Surrogate-model predictions

With ML-predicted r2SCAN+rVV10, we obtain for P-3m1 ZrTe2(0001) on Fm-3m ThO2(111) (remark: this method failed a lab check: work of separation) an ideal work of separation (W_sep) of 0.58 J/m^2.
Calculations on a tetragonal FePt(001)/tetragonal Hf2Ge(112) stack with ML-predicted r2SCAN+rVV10 yield an ideal work of separation (W_sep) of 4.13 J/m^2.